Estimated by a model fitted to DFT

Formula	Symmetry	Case	Method	Remark	Result
monoclinic HfO2	P21/c	O on Hf's site next to W on Hf's site	surrogate hybrid DFT (HSE06)	-	pairing energy (O(Hf)^0 + W(Hf)^+ -> (O(Hf)–W(Hf))^+, energy released on pairing) 0.76 eV
magnesium oxide (MgO)	-	P(O)–Re(Mg)	estimated hybrid DFT (HSE06)	shallow levels aren't counted	acceptor ionization energy (0/-) 5.42 eV
germanium (Ge)	-	migration of the Mg(Ge)–V(Ge) pair, -4 charge state	ML-DFT (r2SCAN)	-	migration barrier 1.44 eV
4H-silicon carbide	P63mc	As(C)–C(i)	surrogate hybrid DFT (HSE06)	-	pairing energy (As(C)^+ + C(i)^+ -> (As(C)–C(i))^2+, energy released on pairing) -0.32 eV
c-boron nitride	-	Na interstitial defect next to substitutional Cu on the B site	estimated hybrid DFT (HSE06)	-	pairing energy (Cu(B)^0 + Na(i)^+ -> (Cu(B)–Na(i))^+, energy released on pairing) 0.83 eV
aluminum arsenide (AlAs)	-	interstitial Re (Re(i)) diffusion, -1 charge state	ML-predicted DFT (r2SCAN)	-	migration barrier 1.39 eV
zinc-blende GeSi	-	B(Si)–Fe(i), chemically ordered alloy	ML-estimated hybrid DFT (HSE06)	-	pairing energy (B(Si)^- + Fe(i)^+ -> (B(Si)–Fe(i))^0, energy released on pairing) 0.53 eV
bixbyite In2O3	Ia-3	Ca on In's site next to Hf on In's site	ML-predicted hybrid DFT (HSE06)	shallow levels aren't counted	(+/0) level relative to the valence band maximum 0.32 eV
tetragonal tin monoxide	-	Cl(O)–Cr(i)	ML-estimated hybrid DFT (HSE06)	shallow levels aren't counted	(3+/2+) level's depth below the conduction band minimum 0.39 eV
cubic Sc2O3	Ia-3	Zr on Sc's site next to interstitial Cu	ML-hybrid DFT (HSE06)	-	pairing energy (Zr(Sc)^+ + Cu(i)^- -> (Zr(Sc)–Cu(i))^0, energy released on pairing) 0.81 eV
C	Fd-3m	P on C's site next to interstitial O	ML-hybrid DFT (HSE06)	-	pairing energy (neutral defects, energy released on pairing) 0.85 eV
hexagonal La2O3	P-3m1	Be on La's site next to Re on La's site	ML-estimated hybrid DFT (HSE06)	shallow levels aren't counted	(3+/2+) level relative to the valence band maximum 1.85 eV
monoclinic zirconia	P21/c	Ba(Zr)–C(O)	estimated hybrid DFT (HSE06)	-	pairing energy (Ba(Zr)^2- + C(O)^+ -> (Ba(Zr)–C(O))^-, energy released on pairing) 1.56 eV
hafnium silicate (HfSiO4)	I41/amd	C(O)–V(Hf)	ML-predicted hybrid DFT (HSE06)	-	pairing energy (neutral defects, energy released on pairing) 8.93 eV
HfZrO4	Pc	La on Hf's site next to Sb on Hf's site, an ordered alloy	estimated hybrid DFT (HSE06)	-	pairing energy (La(Hf)^- + Sb(Hf)^+ -> (La(Hf)–Sb(Hf))^0, energy released on pairing) 0.28 eV
CuAu-I ordered As2GaIn	P-4m2	Ag(Ga)–Cr(i), chemically ordered alloy	ML-hybrid DFT (HSE06)	-	pairing energy (Ag(Ga)^- + Cr(i)^+ -> (Ag(Ga)–Cr(i))^0, energy released on pairing) 1.2 eV
2H-molybdenum disulfide	P63/mmc	Cu(Mo)–Lu(Mo)	ML-predicted hybrid DFT (HSE06)	-	pairing energy (Cu(Mo)^2- + Lu(Mo)^- -> (Cu(Mo)–Lu(Mo))^3-, energy released on pairing) -0.37 eV
alpha-Al2O3	R-3c	F on O's site next to Sn on Al's site	estimated hybrid DFT (HSE06)	-	pairing energy (neutral defects, energy released on pairing) 3.73 eV
tetragonal strontium titanate	I4/mcm	interstitial Sc (Sc(i)) diffusion, +3 charge state	ML-predicted hybrid DFT (HSE06)	-	migration barrier 1.55 eV
sinoite (disilicon dinitride oxide)	-	S(N)–Cu(i)	ML-estimated hybrid DFT (HSE06)	-	pairing energy (Fermi level in the middle of the gap, energy released on pairing) -0.68 eV
TiO2	P42/mnm	Co migration by the interstitial mechanism, rutile, charge +2	ML-predicted DFT (r2SCAN)	-	migration barrier 1.16 eV
α-quartz silica	-	Be(Si)–Hf(Si)	surrogate hybrid DFT (HSE06)	-	pairing energy (Be(Si)^0 + Hf(Si)^0 -> (Be(Si)–Hf(Si))^0, energy released on pairing) 1.21 eV
silicon (Si)	-	C(i)–Fe(i)	surrogate hybrid DFT (HSE06)	shallow levels aren't counted	(+/0) level relative to the valence band maximum 0.33 eV
zinc-blende InP	F-43m	Cl on P's site next to S on P's site	ML-hybrid DFT (HSE06)	shallow levels aren't counted	(3+/+) level relative to the valence band maximum 0.79 eV
wurtzite AlN	P63mc	Ti on Al's site next to interstitial Fe	ML-estimated hybrid DFT (HSE06)	-	pairing energy (Ti(Al)^0 + Fe(i)^0 -> (Ti(Al)–Fe(i))^0, energy released on pairing) 0.67 eV
cubic yttrium oxide	-	Ge(Y)–Zn(Y)	surrogate hybrid DFT (HSE06)	shallow levels aren't counted	(3-/4-) level relative to the valence band maximum 5.53 eV
zircon (ZrSiO4)	-	W(Zr)–Cr(i)	ML-hybrid DFT (HSE06)	shallow levels aren't counted	(2+/+) level relative to the valence band maximum 3.42 eV
InGaZnO4	P2/m	Cd on Zn's site next to Sc on Ga's site, an ordered alloy	estimated hybrid DFT (HSE06)	-	pairing energy (Fermi level at the conduction band minimum, energy released on pairing) 0.05 eV
wurtzite GaN	P63mc	C on Ga's site next to interstitial Ga	ML-hybrid DFT (HSE06)	shallow levels aren't counted	(2+/+) level's depth below the conduction band minimum 0.72 eV
zinc selenide (ZnSe)	-	migration of the Ga(Se)–V(Se) pair, +1 charge state	estimated DFT (r2SCAN)	-	migration barrier 1.79 eV
orthorhombic yttrium fluoride	Pnma	interstitial Ca (Ca(i)) diffusion, +2 charge state	ML-DFT (r2SCAN)	-	migration barrier 1.58 eV
2H-WS2	P63/mmc	interstitial Na next to interstitial Ni	ML-estimated hybrid DFT (HSE06)	-	pairing energy (Na(i)^+ + Ni(i)^0 -> (Na(i)–Ni(i))^+, energy released on pairing) 0.02 eV